Estimates for ideal, clean interfaces

Crystal & Theory & Remark & Interfacial work of separation [J/m^2] \\
\hline
HoTl(111) on K$_2$Se(111) & ML-predicted r2SCAN+rVV10 & this method failed a lab check: work of separation & 0.88 \\
PrPt$_2$(110) on Hf$_5$Ge$_3$(10$\bar{1}$0) & ML-predicted r2SCAN+rVV10 & - & 4.19 \\
Im-3 IrP3(110) on Fd-3m Si(100) & ML-predicted r2SCAN+rVV10 & - & 2.42 \\
Pm-3m K3OI(100) on R-3 BaSnF6(10-10) & ML-predicted r2SCAN+rVV10 & - & 0.88 \\